Values estimated by a neural network for real and hypothetical materials (not calculations)

ML-r²SCAN run on monoclinic BiIn7V8O28 [C2, #5] finished: formation energy = -2.21 eV per atom
ML-r2SCAN and r2SCAN+rVV10 run on Li2Sc3U3AgSe12 [P1] finished: electronic permittivity = 8.1
ML-r²SCAN run on Pd13Zn3 [Amm2] finished: shear modulus = 46.6 GPa
ML-r2SCAN+rVV10 run on Sb-Se-Ge glass (14 at.% Se and 6 at.% Ge, balance Sb) (remark: a learned potential made the glass) finished: formation energy = 0.08 eV/atom
ML-r2SCAN+rVV10 with HSE06 band edges run on Rh(110)/1L PtTe2 (remark: this method failed a lab check) finished: electron barrier = 1.03 eV
ML-HSE06 + spin-orbit coupling run on AlSb0.0625As0.9375–Al0.625In0.375As heterointerface on a (001) InP substrate (remark: this method failed a lab check) finished: electron barrier from the first layer into the second = 0.06 eV
ML-r2SCAN+rVV10 run on tetragonal CuCd2AlSe4 [I-42m, #121] finished: mean lattice thermal conductivity with one isotope of each element at 300 K by the Boltzmann equation in r2SCAN = 3.6 W/(m K)
ML-HSE run on Sr3Ga2O6 [C2/m] finished: formation energy = -2.43 eV per atom
ML-HSE06 + spin-orbit coupling run on monoclinic Sr6RhRu2O12 [C2/m, #12] finished: hole mass = 2.75 m_e
ML-r²SCAN run on Os3As2Te4 [P21] finished: shear modulus = 101 GPa
ML-HSE run on amorphous Sb20As10Se35S35 (remark: a learned potential made the glass) finished: estimated gap without tail states = 1.88 eV
ML-r2SCAN with HSE06 band edges run on GaAlN2 [Pmc21], Nb on Ga's site (remark: further charges may be stable) finished: transition level above valence band (+1/0) = 3.36 eV
ML-r2SCAN+rVV10 run on P63/mmc Cr2AlC(0001)/P-43m Cu3NbSe4(100) junction (remark: this method failed a lab check) finished: work of separation = 2.15 J/m²
ML-r2SCAN+rVV10 run on monoclinic Sc2MgGeP4(0 0 1) surface [P2/m, #10] finished: surface energy = 0.79 J/m²
ML-r2SCAN with HSE06 band edges run on HfIr3 on GaAs(001) (remark: this method failed a lab check) finished: electron barrier = 0.56 eV
ML-r²SCAN run on tetragonal Rb2LaNb2O7Cl [P4/mmm, #123], neutral O-site vacancy, μ_O at the O-rich limit finished: formation energy = 4.70 eV
ML-HSE06 with spin-orbit coupling where it matters, over all directions run on orthorhombic Sn2Ge3SiO12 [Cmm2, #35] finished: electron effective mass = 0.30 electron masses
ML-r²SCAN run on orthorhombic Ti2IrGa [Cmmm, #65] finished: formation energy = -0.70 eV per atom
ML-r²SCAN run on LaZn2GaAl [Imm2] finished: bulk modulus = 79 GPa
ML-HSE run on orthorhombic Sc3AsO7(0 1 1) surface [C2221, #20], from the bulk band edges finished: ionization energy = 7.85 eV
ML-r2SCAN+rVV10 run on P63/mmc Nb2AlC(0001)/Pnna GeAsSe(001) junction (remark: this method failed a lab check) finished: work of separation = 2.63 J/m²
ML-r²SCAN run on tetragonal LaY4ZrB7 [P-42m, #111] finished: estimated band gap = 0.00 eV
ML-r²SCAN run on tetragonal LiMgInF6 [P-4c2, #116] finished: estimated band gap = 6.22 eV
an ML model of the study of a defect (r2SCAN+rVV10, against HSE06's band edges, with one trapped carrier's self-interaction removed) run on orthorhombic La3Bi5O8Br8 [Cmm2, #35], Sb substitutional on Bi (remark: further charges may be stable) finished: defect's formation energy in mid-gap, under the growth that favours it = 0.29 eV